Machine-learning estimates, not calculations

Within ML-r2SCAN+rVV10, a film of tetragonal Sn (101) on face-centered cubic Rh (111) is found to have a separation work of 3.23 J m-2.
a film of orthorhombic ScSi (010) on monoclinic Sc₂Si₂O₇ (110) was studied in ML-r2SCAN+rVV10 (remark: this method failed a lab check: work of separation), where its separation work equals 1.16 J m-2.
Within ML-r2SCAN+rVV10, Ca(001) on SiC(10−10) (4H structure) (remark: this method failed its lab check) is found to have an ideal work of separation (W_sep) of 2.67 J m-2.
Within ML-r2SCAN+rVV10, a film of tetragonal Cr₅B₃ (101) on hexagonal GaN (112̄0) (remark: this method failed a lab check: work of separation) is found to have a separation work of 3.12 J m-2.
Within ML-r2SCAN+rVV10, IrO₂ (110) with a Cd (0001) overlayer (remark: this method has passed no lab check, and failed one on pairs that react) is found to have an ideal work of separation (W_sep) of 1.8 J m-2.
Within ML-r2SCAN+rVV10, Pm-3m HoRh(100) on P63mc AlN(10-10) (remark: this method failed a lab check: work of separation) is found to have a separation work of 2.63 J m-2.
a film of tetragonal Mo₃B₂ (201) on cubic InP (110) was studied in ML-r2SCAN+rVV10 (remark: this method failed a lab check: work of separation), where its separation work equals 2.34 J m-2.
a film of hexagonal MgB₂ (101̄1) on hexagonal Cr₂AlC (0001) was studied in ML-r2SCAN+rVV10, where its separation work equals 4.26 J m-2.
P63/mcm Zr5Al3C(0001) on Pm-3m MgAg(111) was studied in ML-r2SCAN+rVV10, where its separation work equals 3 J m-2.
a film of orthorhombic ZrPtGe (101) on cementite-type Cr₃C (011) was studied in ML-r2SCAN+rVV10, where its separation work equals 3.96 J m-2.
Na₂O (111) with an Al (001) overlayer was studied in ML-r2SCAN+rVV10 (remark: this method failed a lab check: a work of adhesion's change between two substrates), where its ideal work of separation (W_sep) equals 0.43 J m-2.
a film of face-centered cubic Rh (100) on B2 NdZn (100) was studied in ML-r2SCAN+rVV10, where its separation work equals 4.39 J m-2.
Within ML-r2SCAN+rVV10, I41/amd YSi2(001) on Pnma PdGe(011) is found to have a separation work of 1.83 J m-2.
Within ML-r2SCAN+rVV10, a film of stannite-type Cu₂CdGeTe₄ (001) on cubic SrZrO₃ (110) is found to have a separation work of 0.66 J m-2.
Fm-3m Al(110) on P4mm PbTiO3(210) was studied in ML-r2SCAN+rVV10 (remark: this method failed a lab check: work of separation), where its separation work equals 1.53 J m-2.
P6/mmm TaB2(0001) on C2/m Pt3Si(11-1) was studied in ML-r2SCAN+rVV10, where its separation work equals 5.08 J m-2.
a film of orthorhombic IrGe (001) on orthorhombic NiSi (001) was studied in ML-r2SCAN+rVV10, where its separation work equals 3 J m-2.
PdSi (111) with a Be (0001) overlayer was studied in ML-r2SCAN+rVV10 (remark: this method has passed no lab check, and failed one on pairs that react), where its ideal work of separation (W_sep) equals 2.34 J m-2.
Within ML-r2SCAN+rVV10, a film of body-centered cubic W (100) on rhombohedral LaCuO₂ (112̄0) (remark: this method failed a lab check: work of separation) is found to have a separation work of 2.38 J m-2.
a film of B32 LiGa (100) on hexagonal Ho (0001) was studied in ML-r2SCAN+rVV10, where its separation work equals 2.24 J m-2.
Within ML-r2SCAN+rVV10, Pt(111) on B2O3(01−11) (trigonal boria structure) (remark: this method failed a lab check: a work of adhesion's change between two substrates) is found to have an ideal work of separation (W_sep) of 0.4 J m-2.
Within ML-r2SCAN+rVV10, C49-structured TiSi₂ (001) with a Ca (111) overlayer (remark: this method has passed no lab check, and failed one on pairs that react) is found to have an ideal work of separation (W_sep) of 1.86 J m-2.
a film of hexagonal Co (0001) on orthorhombic MoP₂ (010) was studied in ML-r2SCAN+rVV10, where its separation work equals 2.77 J m-2.
Within ML-r2SCAN+rVV10, a film of hexagonal NbSe₂ (0001) on tetragonal SrNb₄O₆ (001) is found to have a separation work of 1.49 J m-2.